Surrogate-model predictions.

formula & functional & remark & interfacial work of separation [J m⁻²] \\
\hline
α-Ta(110)/rhombohedral Ba$_2$BiSbO$_6$(01-12) & ML-r2SCAN+rVV10 & this method failed a lab check & 2.5 \\
P4/nmm Ta2Se(001) on P63/mmc BaAgP(0001) & ML-r2SCAN+rVV10 & this method failed a lab check & 0.5 \\
orthorhombic RuSb$_2$(010)/cubic InP(100), coincidence cell 4 & ML-r2SCAN+rVV10 & this method failed a lab check & 1.5 \\
Pm-3m MgAg(110) on Cmcm Ta3N5(110) & ML-r2SCAN+rVV10 & this method failed a lab check & 1.4 \\
orthorhombic Sr$_3$GeO(100)/monoclinic HfS$_3$(001), coincidence cell 2 & ML-r2SCAN+rVV10 & this method failed a lab check & 1.2 \\
Pm-3m SrHg(100) on Ia-3 Y2O3(110) & ML-r2SCAN+rVV10 & this method failed a lab check & 1.0 \\
tetragonal Pd$_4$S(100)/tetragonal ZnSnAs$_2$(100) & ML-r2SCAN+rVV10 & this method failed a lab check & 2.7 \\
fcc Co(110)/wurtzite-stannite Cu$_2$ZnSiS$_4$(010) & ML-r2SCAN+rVV10 & this method failed a lab check & 1.6 \\
cubic MgS(100)/chalcopyrite ZnSnSb$_2$(100), coincidence cell 3 & ML-r2SCAN+rVV10 & this method failed a lab check & 0.2 \\
tetragonal MnGa(001)/hexagonal WSe$_2$(0001), coincidence cell 2 & ML-r2SCAN+rVV10 & this method failed a lab check & 1.0 \\
Pm-3m SrTiO3(100) on P31c Si3N4(10-10), fit 2 & ML-r2SCAN+rVV10 & this method failed a lab check & 2.4 \\
rock-salt KF(100)/monoclinic Te$_2$O$_5$(10-1), coincidence cell 2 & ML-r2SCAN+rVV10 & this method failed a lab check & 0.3 \\
Pm-3m ScAl3(110) on I4/mmm Ba2ZnN2(110), fit 2 & ML-r2SCAN+rVV10 & this method failed a lab check & 1.7 \\
cubic FeRh(110)/tetragonal ZnSiAs$_2$(100) & ML-r2SCAN+rVV10 & this method failed a lab check & 2.2 \\
rutile RuO$_2$(100)/C-type Lu$_2$O$_3$(110) & ML-r2SCAN+rVV10 & this method failed a lab check & 1.5 \\
I41/amd BaCu2O2(112) on I-42d AgInS2(110), fit 2 & ML-r2SCAN+rVV10 & this method failed a lab check & 1.2 \\
P63/mmc BN(0001) on Cmcm CaPtO3(010) & ML-r2SCAN+rVV10 & this method failed a lab check & 0.6 \\
tetragonal Si$_3$Ge(112) [diamond structure (110)]/tetragonal ZrO$_2$(100), coincidence cell 2 & ML-r2SCAN+rVV10 & this method failed a lab check & 1.6 \\
Fm-3m Al(111) on I4/mmm ThZn3(001) & ML-r2SCAN+rVV10 & this method failed a lab check & 2.3 \\
cementite-type Cr$_3$C(001)/face-centered cubic Ag(111), coincidence cell 2 & ML-r2SCAN+rVV10 & this method failed a lab check & 3.1 \\
α-Ti$_3$AlC$_2$(0001)/orthorhombic ScAlN$_2$(010) [wurtzite (10-10)] & ML-r2SCAN+rVV10 & this method failed a lab check & 2.9 \\
tetragonal HfH$_2$(101)/monoclinic CaTiSiO$_5$(100) & ML-r2SCAN+rVV10 & this method failed a lab check & 1.2 \\
hexagonal Be(0001)/hexagonal LaZn$_5$(10-10) & ML-r2SCAN+rVV10 & this method failed a lab check & 2.6 \\
orthorhombic ScGe$_2$(010)/trigonal CaI$_2$(0001) & ML-r2SCAN+rVV10 & this method failed a lab check & 0.3 \\
trigonal HfS$_2$(0001)/benitoite-type BaTiSi$_3$O$_9$(0001) & ML-r2SCAN+rVV10 & this method failed a lab check & 0.4 \\
cubic MgAl$_2$O$_4$(111)/cubic BaSnO$_3$(100) & ML-r2SCAN+rVV10 & this method failed a lab check & 2.8 \\
ε-GaSe(0001)/orthorhombic BaPd(010) & ML-r2SCAN+rVV10 & this method failed a lab check & 0.6 \\
L21 Co$_2$FeAl(100)/cubic KHgF$_3$(100) & ML-r2SCAN+rVV10 & this method failed a lab check & 3.0 \\
cubic Laves phase PrPt$_2$(111)/monoclinic SrGa$_4$O$_7$(100), coincidence cell 2 & ML-r2SCAN+rVV10 & this method failed a lab check & 3.3 \\
orthorhombic SrSnO$_3$(001)/α-Al(100) & ML-r2SCAN+rVV10 & this method failed a lab check & 2.7 \\
hexagonal CuI(0001)A/rhombohedral B$_2$O$_3$(0001), coincidence cell 2 & ML-r2SCAN+rVV10 & this method failed a lab check & 0.2 \\
TaN(11-20) (P-62m)/α-W(110) & ML-r2SCAN+rVV10 & this method failed a lab check & 4.2 \\